# Values estimated by a neural network (not first-principles results)

crystal; space group; case; functional; remark; result
TiGeO4; No. 65; substitutional Ni on the Ti site (Ni_Ti); an ML model of the study of a defect (r2SCAN, against HSE06's band edges); further charges may be stable; defect formation energy (DFE) with EF at the center of the band gap, under defect-favoring growth conditions 1.3 eV
Sr2V2O7; No. 12; Mo in an interstitial position (Mo_i), in the growth regime where the defect forms most readily; ML-r2SCAN with HSE06 band edges; further charges may be stable; defect formation energy at mid-gap 1.9 eV